Compound  Space group  Case  Theory  Result
Si₃Sn₄ (20-1)  C2/m, #12  -  ML-RPBE  H adsorption energy (RPBE) -0.03 eV
ScTa6C3S6  P2  (101) surface  ML-RPBE  H adsorption energy (RPBE) -0.33 eV
zinc orthotitanate (0001)  R-3, #148  -  ML-RPBE  H adsorption energy (RPBE) 0.60 eV
Al₂Ge (0001)  P-3m1, #164  -  ML-RPBE  N adsorption energy (RPBE) -0.41 eV
Mo3CrC3  Pmm2  (201) surface  ML-RPBE  H adsorption energy (RPBE) -0.55 eV
silver gallium selenide (110)  I-42d, #122  -  an ML model of the study of adsorption in HSE06 (starting from r2SCAN's structures)  hybrid-DFT (HSE06) adsorption energy for *H 0.76 eV
SrMg₉Ag₂ (210)  I4₁/amd, #141  -  an ML model of the study of adsorption in HSE06+D4 (starting from r2SCAN's structures)  CO adsorption energy (HSE06+D4) -1.05 eV
W3Re2C4  P63/mmc  (10-10) surface  ML-RPBE  H adsorption energy (RPBE) -0.99 eV
Ca₃SnN (010)  Cmcm, #63  -  ML-BEEF-vdW, on RPBE's structures  BEEF-vdW hydrogen adsorption energy E_ads -0.59 eV
Hf4ZrN6  C2/m  (11-2) surface  ML-RPBE  H adsorption energy (RPBE) -0.13 eV
HoCuAl (110)  Imma, #74  -  ML-RPBE  H adsorption energy (RPBE) -0.61 eV
ordered W₀.₅Mo₀.₅ (010)  Cmmm, #65  -  ML-RPBE  H adsorption energy (RPBE) -0.67 eV
Mn₂Cr₂Ni₂BiGe (001)  Amm2, #38  -  ML-RPBE  C adsorption energy (RPBE) 2.04 eV
hafnium (010)  Pnnm, #58  -  an ML model of the study of adsorption in HSE06+D4 (starting from r2SCAN's structures)  E_ads(O) from HSE06+D4 -3.53 eV
LuMn₆Ge₆ (11-24)  P6/mmm, #191  -  an ML model of the study of adsorption in HSE06+D4 (starting from r2SCAN+rVV10's structures)  CO adsorption energy (HSE06+D4) -1.85 eV
Al6RhAu  Pm-3  (100) surface  ML-RPBE  H adsorption energy (RPBE) -0.19 eV
GaAu4  I4/m  (310) surface  an ML model of the study of adsorption in HSE06 (starting from r2SCAN's structures)  hybrid-DFT (HSE06) adsorption energy for *O 1.32 eV
MgNb₃Ir₄ (111)  P4/mmm, #123  -  an ML model of the study of adsorption in HSE06+D4 (starting from r2SCAN's structures)  E_ads(N) from HSE06+D4 -1.97 eV
CuIn₂Se₄ (102)  I-42m, #121  -  ML-RPBE  C adsorption energy (RPBE) 4.14 eV
Ni₃CrTe₈ (011)  Pmma, #51  -  an ML model of the study of adsorption in HSE06+D4 (starting from r2SCAN's structures)  E_ads(Cl) from HSE06+D4 -0.23 eV
Sb₂Co₅Ni₅ (311)  C2/m, #12  -  ML-r2SCAN meta-GGA  r2SCAN-calculated oxygen adsorption energy ΔE_O -0.18 eV
HfTaCN (11-23)  R3m, #160  -  an ML model of the study of adsorption in HSE06 (starting from r2SCAN's structures)  E_ads of H₂O (HSE06) -1.03 eV
HfTaCP (031)  Pnnm, #58  -  an ML model of the study of adsorption in HSE06+D4 (starting from r2SCAN's structures)  E_ads(H) from HSE06+D4 -0.97 eV
V₃Te₄ (10-10)  P6₃/m, #176  -  an ML model of the study of adsorption in HSE06+D4 (starting from r2SCAN's structures)  E_ads(C) from HSE06+D4 2.55 eV
Na₃LiSi₃B₉ (0001)  R-3m, #166  -  an ML model of the study of adsorption in HSE06 (starting from r2SCAN's structures)  E_ads of H₂O (HSE06) -0.71 eV
LiCo₆Zn₅ (0001)  R-3m, #166  -  ML-RPBE  H adsorption energy (RPBE) -0.38 eV
Zr₂GaSn (20-1)  P2₁/m, #11  -  ML-RPBE  O adsorption energy (RPBE) -1.60 eV
CrRh3Se4  P-43m  (210) surface  an ML model of the study of adsorption in HSE06 (starting from r2SCAN's structures)  hybrid-DFT (HSE06) adsorption energy for *H -0.26 eV
UPt2Ge2  I4/mmm  (001) surface  ML-RPBE  O adsorption energy (RPBE) -1.28 eV
Ti2Rh5Ga  Pbam  (011) surface  an ML model of the study of adsorption in HSE06 (starting from r2SCAN's structures)  E_ads of OH (HSE06) -1.07 eV
RuPd₂ (103)  I4/mmm, #139  -  ML-r2SCAN meta-GGA  *N₂ adsorption energy ΔE from r2SCAN -0.92 eV
Sr₃InN₃ (11-20)  P6₃/m, #176  -  ML-r2SCAN meta-GGA  *NH₃ adsorption energy ΔE from r2SCAN -0.97 eV